{"compound": "Fm-3m Au(100) on F-43m GaN(100)", "method": "ML-r2SCAN+rVV10", "remark": "this method failed a lab check", "work of separation per unit area [J m⁻²]": 2.68}
{"compound": "Fm-3m Pt(100) on Pmmn RuB2(001), fit 4", "method": "ML-r2SCAN+rVV10", "remark": "this method failed a lab check", "work of separation per unit area [J m⁻²]": 4.53}
{"compound": "Pnma GeS(100) on Fm-3m ZrB12(100)", "method": "ML-r2SCAN+rVV10", "remark": "this method failed a lab check", "work of separation per unit area [J m⁻²]": 1.44}
{"compound": "CaBr₂ (100) (Pnnm) with a SrRuO₃ (010) (Pnma) overlayer", "method": "ML-r2SCAN+rVV10", "remark": "this method failed a lab check", "work of separation per unit area [J m⁻²]": 0.95}
{"compound": "AgScO₂ (0001) (R-3m) with a Sn (100) (I4₁/amd) overlayer", "method": "ML-r2SCAN+rVV10", "remark": "this method failed a lab check", "work of separation per unit area [J m⁻²]": 1.74}
{"compound": "P-3m1 Sm2O2S(01-11) on R-3c Al2O3(0001)", "method": "ML-r2SCAN+rVV10", "remark": "this method failed a lab check", "work of separation per unit area [J m⁻²]": 1.53}
{"compound": "Sr₂TiO₄ (001) (I4/mmm) with a MgBe₂N₂ (10-11) (P-3m1) overlayer, coincidence cell 2", "method": "ML-r2SCAN+rVV10", "remark": "this method failed a lab check", "work of separation per unit area [J m⁻²]": 0.91}
{"compound": "ZrO₂ (110) (Fm-3m) with a Zr (10-11) (P6₃/mmc) overlayer, coincidence cell 4", "method": "ML-r2SCAN+rVV10", "remark": "this method failed a lab check", "work of separation per unit area [J m⁻²]": 2.45}
{"compound": "LaAlO₃ (0001) (R-3c) with a Ge₄As₂Te₇ (0001) (R-3m) overlayer", "method": "ML-r2SCAN+rVV10", "remark": "this method failed a lab check", "work of separation per unit area [J m⁻²]": 0.34}
{"compound": "MoS₂ (0001) (P6₃/mmc) with a Mg₂Sn (111) (Fm-3m) overlayer", "method": "ML-r2SCAN+rVV10", "remark": "this method failed a lab check", "work of separation per unit area [J m⁻²]": 0.49}
{"compound": "LaOS (201) (Cmce) with a CoGa (110) (Pm-3m) overlayer", "method": "ML-r2SCAN+rVV10", "remark": "this method failed a lab check", "work of separation per unit area [J m⁻²]": 1.27}
{"compound": "Pm-3m HfIr3(110) on P-6m2 WC(10-10)", "method": "ML-r2SCAN+rVV10", "remark": "this method failed a lab check", "work of separation per unit area [J m⁻²]": 5.31}
{"compound": "Cr₂AlC (0001) (P6₃/mmc) with a Tc (10-11) (P6₃/mmc) overlayer", "method": "ML-r2SCAN+rVV10", "remark": "this method failed a lab check", "work of separation per unit area [J m⁻²]": 5.87}
{"compound": "NiSi₂ (110) (Fm-3m) with a NbN (100) (Fm-3m) overlayer", "method": "ML-r2SCAN+rVV10", "remark": "this method failed a lab check", "work of separation per unit area [J m⁻²]": 1.89}
{"compound": "CdSe (11-20) (P6₃mc) with a TiAlN₂ (110) (P4/mmm) [rock salt (100)] overlayer", "method": "ML-r2SCAN+rVV10", "remark": "this method failed a lab check", "work of separation per unit area [J m⁻²]": 0.72}
{"compound": "P4132 Mo3Al2C(100) on Pnma BaI2(001)", "method": "ML-r2SCAN+rVV10", "remark": "this method failed a lab check", "work of separation per unit area [J m⁻²]": 0.88}
{"compound": "YP (100) (Fm-3m) with an AuSn₄ (010) (Ccce) overlayer", "method": "ML-r2SCAN+rVV10", "remark": "this method failed a lab check", "work of separation per unit area [J m⁻²]": 0.89}
{"compound": "ZnSnP₂ (101) (I-42d) with a ZnRh₂O₄ (110) (Fd-3m) overlayer", "method": "ML-r2SCAN+rVV10", "remark": "this method failed a lab check", "work of separation per unit area [J m⁻²]": 2.33}
{"compound": "Bi₂TeO₅ (100) (Aem2) with a Sb₂Se₃ (100) (Pnma) overlayer", "method": "ML-r2SCAN+rVV10", "remark": "this method failed a lab check", "work of separation per unit area [J m⁻²]": 0.26}
{"compound": "MgAs₄ (100) (P4₁2₁2) with a PbTiO₃ (100) (P4mm) overlayer, coincidence cell 2", "method": "ML-r2SCAN+rVV10", "remark": "this method failed a lab check", "work of separation per unit area [J m⁻²]": 0.72}
{"compound": "CdS (0001)A (P6₃mc) with a Cs₂PbCl₆ (111) (Fm-3m) overlayer", "method": "ML-r2SCAN+rVV10", "remark": "this method failed a lab check", "work of separation per unit area [J m⁻²]": 0.51}
{"compound": "Mo₂C (111) (Pbcn) with a SbI₃ (0001) (R-3) overlayer", "method": "ML-r2SCAN+rVV10", "remark": "this method failed a lab check", "work of separation per unit area [J m⁻²]": 1.55}
{"compound": "P42/mnm SnO2(101) on Fd-3m C(111), fit 3", "method": "ML-r2SCAN+rVV10", "remark": "this method failed a lab check", "work of separation per unit area [J m⁻²]": 4.31}
{"compound": "Cmcm BaPd(010) on Pnma SrCO3(101)", "method": "ML-r2SCAN+rVV10", "remark": "this method failed a lab check", "work of separation per unit area [J m⁻²]": 0.48}